# Values estimated by a neural network for real and hypothetical materials (not simulated directly)

## SbH₄PO₄F₆ [No. 15]
ML-r2SCAN and r2SCAN+rVV10 results
vibrational part of the static dielectric constant: 2.31

## KZnF3 [Pm-3m]
ML-r2SCAN+U and HSE06 results
vibrational part of the static dielectric constant: 6.4

## BiYSe3 [Pnma]
ML-r2SCAN and r2SCAN+rVV10 results
vibrational part of the static dielectric constant: 18.3

## GaTlNa₄Se₆ [No. 121]
ML-r2SCAN and r2SCAN+rVV10 results
vibrational part of the static dielectric constant: 9.2

## Mg2Tl2TiS4 [I-42m]
ML-r2SCAN meta-GGA results
vibrational part of the static dielectric constant: 11.4

## BaO₂ (barium peroxide) [No. 62]
ML-r2SCAN meta-GGA results
vibrational part of the static dielectric constant: 11.5

## TiIr₃O₈ [No. 2]
ML-r2SCAN meta-GGA results
vibrational part of the static dielectric constant: 12.7

## Ca₂V₂O₇ (calcium pyrovanadate) [No. 2]
ML-r2SCAN meta-GGA results
vibrational part of the static dielectric constant: 8.4

## CaGa₂O₄ (calcium gallate) [No. 70]
ML-r2SCAN meta-GGA results
vibrational part of the static dielectric constant: 7.3

## La4SiGeO10 [Pnma]
ML-r2SCAN meta-GGA results
vibrational part of the static dielectric constant: 14.5

## Sc₁₂Gd₆CsNO₃₀ [No. 2]
ML-r2SCAN meta-GGA results
vibrational part of the static dielectric constant: 12.6

## BiP₂F₁₂ [No. 2]
ML-r2SCAN+rVV10 and HSE06 results
vibrational part of the static dielectric constant: 4.28

## K₂Mo₃O₁₀ (potassium trimolybdate) [No. 15]
ML-r2SCAN meta-GGA results
vibrational part of the static dielectric constant: 5.0

## Ag₂SiSe₃ [No. 14]
ML-r2SCAN meta-GGA results
vibrational part of the static dielectric constant: 4.30

## MoAlLaO₆ [No. 163]
ML-r2SCAN meta-GGA results
vibrational part of the static dielectric constant: 32.1

## ZnGeB₂O₆ [No. 148]
ML-r2SCAN meta-GGA results
vibrational part of the static dielectric constant: 6.5

## AuNaSrF₆ [No. 5]
ML-r2SCAN meta-GGA results
vibrational part of the static dielectric constant: 3.27

## GeVO₃ [No. 62]
ML-PBEsol+U results
vibrational part of the static dielectric constant: 6.8

## BaAs₃RuSO₁₃ [No. 14]
ML-r2SCAN and HSE06 results
vibrational part of the static dielectric constant: 5.7

## Cu₆In₂Sc₂Ba₆O₁₅ [No. 4]
ML-r2SCAN meta-GGA results
vibrational part of the static dielectric constant: 11.8

## Ba₅RaSe₆ [No. 12]
ML-r2SCAN and r2SCAN+rVV10 results
vibrational part of the static dielectric constant: 7.3

## TiAcLiO₄ [No. 129]
ML-r2SCAN meta-GGA results
vibrational part of the static dielectric constant: 23.4

## SrAs₂O₄ [No. 5]
ML-r2SCAN and r2SCAN+rVV10 results
vibrational part of the static dielectric constant: 4.04

## Ba9Sr3C4O20 [R-3c]
ML-r2SCAN+U and HSE06 results
vibrational part of the static dielectric constant: 12.4